Crystal	Functional	Remark	eWF [eV]
crystalline NbVN$_2$ on an a-HfO$_2$ substrate, with 7 O/nm² at the interface	ML-r2SCAN	a learned potential made the glass; this method failed a lab check	5.3
IrMg on an a-ZrO$_2$ substrate, with 7 O/nm² at the interface	ML-r2SCAN	a learned potential made the glass; this method failed a lab check	4.1
Zr3Sr on amorphous HfSiO4	ML-r2SCAN	a learned potential made the glass; this method failed a lab check	3.6
FeOs on an a-ZrO$_2$ substrate	ML-r2SCAN	a learned potential made the glass; this method failed a lab check	4.5